Estimates, from a fitted model

Columns: ML-estimated hardness [gigapascals]; ML-estimated Debye temperature [K]; ML-estimated linear thermal expansion coefficient [×10⁻⁶ K⁻¹]; ML-estimated volume per atom [Å³]
Ti5Si3SnC is 4.9 550 9.7 14.90
SnHf₂Ge (P6₃/mmc, no. 194) is 4.1 260 9.4 20.1
BaSmAgS3 is 2.3 250 14.0 24.8
Y3O5 is 8 490 8.3 14.80
WFe₂B₄ is 18 670 8.5 8.45
Yb5Mg5Al12Fe4Si6 is 6.6 410 13.0 17.10
ZrSe (P6̄m2, no. 187) is 5.6 400 9.1 19.61
Nd₀.₆Sr₀.₄Au₆ is 2.6 160 14.9 19.23
Pd₃BaO₄ is 6.8 350 9.9 13.59
La₃O is 1.6 210 11.0 26.9
Ti₀.₁₇Nb₀.₈₃C is 30 810 7.6 10.88
HfPb2O4 is 3.6 240 11.0 16.59
RbCl₀.₄Br₀.₆ is 0.09 150 38.3 38.6
HoNiSi is 6.9 340 11.7 16.74
Yb₀.₂Sc₀.₈BO₃ is 9 610 4.1 10.54
TaHoLa₂O₇ is 7.6 410 9.5 14.32